Compound & Space group & Case & Functional & Remark & Result \\
\hline
TaNi$_{2}$(001)/BaO(100) interface, fit 2 & - & - & ML-r2SCAN+rVV10 with HSE06 band edges & this method failed a lab check & electron barrier 0.44 eV \\
Ba$_{4}$PtZr$_{2}$O$_{10}$(111) surface & Cmce & from the bulk band edges & ML-r²SCAN & - & ionization potential 3.96 eV \\
Ni9Rh2Zn & P-3m1 & (10-10) surface & ML-r²SCAN & - & work function 4.64 eV \\
InGaP$_{2}$(001) with a ZrZn$_{2}$ overlayer & - & - & ML-r2SCAN with HSE06 band edges & this method failed a lab check & electron barrier 0.71 eV \\
amorphous Ge31Sb24Te30S15 & - & - & ML-r2SCAN+D3 & a learned potential made the glass & formation energy 0.00 eV/atom \\
Si(001) with a NbC overlayer, with Sn segregation & - & - & ML-r²SCAN & - & interface energy 1.11 J/m² \\
Mn$_{2}$V$_{2}$Zn$_{2}$Po$_{3}$Se$_{3}$ & C2 & - & ML-r²SCAN & - & electronic permittivity by r2SCAN 9.7 \\
Ca$_{3}$AsN & P6$_{3}$/mmc & - & ML-r2SCAN+rVV10 & - & hole mass 0.34 m_e \\
AlAs(001) with an AuSn overlayer & - & - & ML-r²SCAN & - & interface energy 0.73 J/m² \\
Sc$_{5}$TiAu$_{4}$ & P2$_{1}$/m & - & ML-r²SCAN & - & bulk modulus 100 GPa \\
Hf4RuB & P4/mcc & (001) surface & ML-r²SCAN & - & surface energy 2.18 J/m² \\
SrMg$_{2}$N$_{2}$ & P$\bar{3}$m1 & sulfur replacing nitrogen & ML-HSE & further charges may be stable & transition level above valence band (+1/0) 2.97 eV \\
Ga$_{2}$TeS$_{2}$ & Cmcm & - & ML-r2SCAN+rVV10 & - & estimated band gap 1.83 eV \\
CaTl$_{3}$ & Pm$\bar{3}$m & Tl$_{i}$ diffusion, path: the easiest & ML-r2SCAN on a learned potential's paths & - & migration barrier 0.01 eV \\
Zr$_{3}$O$_{3}$N$_{2}$ & Cmcm & niobium replacing zirconium & ML-r2SCAN with HSE06 band edges & further charges may be stable & transition level above valence band (+1/0) 3.05 eV \\
Li$_{2}$HgP$_{4}$O$_{12}$ & P2$_{1}$/c & - & ML-r²SCAN & - & bulk modulus 43.4 GPa \\